Estimates, from a fitted model

# ML-estimated Poisson's ratio; ML-estimated Debye temperature [K]; ML-estimated bulk modulus K [GPa]
CdCuInS3 | 0.35, 240, 64
Im-3m AgNb | 0.35, 280, 147